Estimated by a model fitted to DFT

A Be<sub>Al</sub>-O<sub>i</sub> pair in sapphire (Al<sub>2</sub>O<sub>3</sub>) was studied in ML-HSE06, where its binding energy (positive if they attract) (Be_Al(0) + O_i(+1) → Be_Al–O_i(+1)) equals 1.53 eV.
Within ML-estimated HSE06, a Si<sub>As</sub>-Ti<sub>Ga</sub> pair in AsGa is found to have a binding energy (positive if they attract) (Si_As(-1) + Ti_Ga(+1) → Si_As–Ti_Ga(0)) of 0.5 eV.
A Ba<sub>Hf</sub>-Sr<sub>Hf</sub> pair in monoclinic HfO<sub>2</sub> was studied in surrogate HSE06, where its binding energy (positive if they attract) (Fermi level at the host's own trapped hole's level) equals 0.34 eV.
A Ca<sub>Mg</sub>-C<sub>i</sub> pair in MgO was studied in ML-predicted HSE06, where its binding energy (positive if they attract) (Ca_Mg(0) + C_i(0) → Ca_Mg–C_i(0)) equals 0.29 eV.
A V<sub>Si</sub>-Cr<sub>i</sub> pair in Si was studied in ML-estimated HSE06, where its binding energy (positive if they attract) (Fermi level at the conduction band's bottom) equals 2.68 eV.
Within surrogate HSE06, Bi on Si's site next to I on Ge's site in zinc-blende SiGe (F-43m) (an ordered alloy) is found to have a binding energy (positive if they attract) (between neutral defects) of 1.24 eV.
Within surrogate HSE06, a Ge<sub>Ga</sub>-Cu<sub>i</sub> pair in β-Ga<sub>2</sub>O<sub>3</sub> (C2/m) is found to have a binding energy (positive if they attract) (Ge_Ga(+1) + Cu_i(+1) → Ge_Ga–Cu_i(+2)) of -0.31 eV.
Within surrogate HSE06, a C<sub>Si</sub>-Fe<sub>Si</sub> pair in beta-N<sub>4</sub>Si<sub>3</sub> is found to have a binding energy (positive if they attract) (C_Si(-2) + Fe_Si(-2) → C_Si–Fe_Si(-4)) of -0.62 eV.
A Sb<sub>Al</sub>-O<sub>i</sub> pair in AlN was studied in ML-estimated HSE06, where its binding energy (positive if they attract) (Sb_Al(+2) + O_i(-2) → Sb_Al–O_i(0)) equals 2.73 eV.
Be on In's site next to a vacancy of Zn in InGaZnO4 (P2/m) (an ordered alloy) was studied in ML-HSE06, where its binding energy (positive if they attract) (Be_In(-1) + v_Zn(+1) → Be_In–v_Zn(0)) equals 0.75 eV.
Within surrogate HSE06, an As<sub>C</sub>-B<sub>C</sub> pair in 4H-CSi (P6<sub>3</sub>mc) is found to have a binding energy (positive if they attract) (As_C(+1) + B_C(0) → As_C–B_C(+1)) of 0.36 eV.
Within surrogate HSE06, a F<sub>O</sub>-Li<sub>i</sub> pair in tetragonal rutile O<sub>2</sub>Sn is found to have a binding energy (positive if they attract) (F_O(+1) + Li_i(+1) → F_O–Li_i(+2)) of -0.34 eV.
A Mg<sub>Mo</sub>-Re<sub>Mo</sub> pair in 2H-MoS<sub>2</sub> (P6<sub>3</sub>/mmc) was studied in ML-HSE06, where its binding energy (positive if they attract) (Mg_Mo(-3) + Re_Mo(0) → Mg_Mo–Re_Mo(-3)) equals 0.66 eV.
Within surrogate HSE06, a W<sub>Ga</sub>-Zr<sub>Ga</sub> pair in GaN is found to have a binding energy (positive if they attract) (W_Ga(+3) + Zr_Ga(+1) → W_Ga–Zr_Ga(+4)) of -1.31 eV.
Within ML-predicted HSE06, O-site I neighboring a vanadium interstitial defect in bixbyite In<sub>2</sub>O<sub>3</sub> is found to have a binding energy (positive if they attract) (I_O(+1) + vanadium_i(+2) → I_O–vanadium_i(+3)) of -0.69 eV.
An In<sub>Zr</sub>-Ti<sub>Zr</sub> pair in m-O<sub>2</sub>Zr was studied in ML-estimated HSE06, where its binding energy (positive if they attract) (In_Zr(-1) + Ti_Zr(0) → In_Zr–Ti_Zr(-1)) equals 0.14 eV.